# Surrogate-model predictions for materials that may not exist (not calculations)

Calculations on the strontium zinc carbide SrZn₂C [P4/mmm] with ML-r2SCAN yield a plasma frequency ω_p of 4.53 eV. Calculations on a (10-11)-oriented CaGe₂IrLaRh₂ surface [P3m1] with ML-r2SCAN yield a workfunction of 3.61 eV. Calculations on a neutral vacant C site in B₂C₅Ce₂HfZr₂ [P-1] (C-rich) with ML-r2SCAN yield an E_f of 1.66 eV. Calculations on the strontium copper selenide Sr₂CuSe₄ [I4/mmm] with ML-r2SCAN yield an intrinsic resistivity at 300 K of 37.1 μΩ·cm. With ML-r2SCAN+rVV10 with HSE06 band edges, we obtain for the Pb(001)/CaF₂(111) interface a Φ_Bn of 3.69 eV. Calculations on Ti₆AlZn₃Ga₄ intermetallic [R-3m] with ML-r2SCAN yield a plasma frequency ω_p of 2.46 eV. With ML-r2SCAN+rVV10, we obtain for the Mo(110)/Nb-ended NbB₂(0001) interface (remark: this method failed a lab check) an ideal work of separation of 5.63 J/m2. Calculations on the (11-20) facet of lanthanum vanadium antimonide La₂V₅Sb₃ [R-3m] with ML-optB86b-vdW yield a γ_surf of 1.20 J/m2.